Predictions of a model fitted to DFT (not calculations).

Compound & Space group & System & Method & Electron work function [eV] \\
\hline
europium magnesium silicide EuMgSi & P6$_{3}$/mmc, no. 194 & (0001) facet & ML-r2SCAN & 2.13 \\
Zr$_{2}$VRe$_{3}$ intermetallic & P6$_{3}$/mmc, no. 194 & (10$\bar{1}$1) facet & ML-r2SCAN & 3.49 \\
LaFeBC & P4/nmm, no. 129 & (103) facet & ML-r2SCAN & 2.87 \\
Ta$_{2}$Mo intermetallic & Cmcm, no. 63 & (001) facet & ML-r2SCAN+rVV10 & 4.80 \\